ML-DFT (r2SCAN) gives SmCo3Ga2 (space group P6/mmm) a reflectance (450 nm) of 48.9 %.
ML-DFT (r2SCAN) predicts that YFe2CuSc (space group P4/mmm) has a reflectance (450 nm) of 50.3 %.
ML-DFT (r2SCAN) gives CoIrZnAl (space group Imm2) a reflectance (450 nm) of 50.3 %.
ML-DFT (r2SCAN) predicts that Nb18Si2Sn3Pd6Pt (space group Pmmm) has a reflectance (450 nm) of 55.8 %.
ML-DFT (r2SCAN) predicts that Mg7Zn6In15Ga12 (space group R3c) has a reflectance (450 nm) of 82.3 %.
ML-DFT (r2SCAN) gives LaMgZn2Si2 (space group P-3m1) a reflectance (450 nm) of 53.4 %.
ML-DFT (r2SCAN) gives Y3RuIn (space group Fmmm) a reflectance (450 nm) of 50.3 %.
ML-DFT (r2SCAN) predicts that VTeP2 (space group P6_3mc) has a reflectance (450 nm) of 44.8 %.
ML-DFT (r2SCAN) predicts that Rh4Pt3Cu (space group C2/m) has a reflectance (450 nm) of 73.7 %.
ML-DFT (r2SCAN) gives Al2PdCu (space group I4/mmm) a reflectance (450 nm) of 60.6 %.
ML-DFT (r2SCAN) gives Y12Ni6Sb (space group Im-3) a reflectance (450 nm) of 50.9 %.
ML-DFT (r2SCAN) predicts that Zr5As2Al4 (space group Pbam) has a reflectance (450 nm) of 49.1 %.
ML-DFT (r2SCAN) predicts that Sc6GaCoSn5 (space group P-62m) has a reflectance (450 nm) of 49.2 %.
ML-DFT (r2SCAN) predicts that La3Rh4Al2 (space group Cm) has a reflectance (450 nm) of 51.6 %.
ML-DFT (r2SCAN) predicts that Mg4Pt2AlSi (space group P-6m2) has a reflectance (450 nm) of 50.0 %.
ML-DFT (r2SCAN) predicts that Mg2Pd5GeSi2 (space group P4/mbm) has a reflectance (450 nm) of 47.8 %.